These calculated values have been blurred a little, so none is exact.

The approximate r²SCAN (VASP, unrelaxed, k points: 4, spin orbit: False) data give the shift of the electron barrier for Sn for Si in plane 3 (site 3, with 4 Si as neighbours) at a contact of amorphous Ni0.50Si0.50 on Si, sample 4 as -0.27 eV.
Here the hole barrier for ScSi on InAlAs2(001) (remark: this method failed a lab check: a barrier's change between two contacts on one III–V crystal; this method failed a lab check: a barrier's change between two nitrides or other such compounds on Si or Ge) is given by approximate r²SCAN with HSE06 band edges as 1.3 eV.
Approximate HSE06 | aluminum-site germanium complexed with aluminum-site calcium (Ge_Al–Ca_Al) in α-Al2O3 (#167) | binding energy (positive if they attract) (between neutral defects) | about 5.31 eV
Q: What is the approximate HSE06 segregation energy (from the interior of In0.5Al0.5P) for Cd in place of Al, Ga or In at the interface of In0.5Al0.5P on In0.5Ga0.5P(001) (1.55×10¹⁴ per cm²)? A: -0.09 eV.
The entry for arsenic-site tellurium complexed with gallium-site copper (Te_As–Cu_Ga) in zinc blende GaAs records the approximate HSE06 transition level below conduction band (0/-1) as about 1.29 eV.
For a Nb(110) contact to BiOI monolayer (remark: the sheet didn't stay whole), the unrelaxed work of separation expected from approximate r²SCAN+rVV10 is 1.3 J/m².
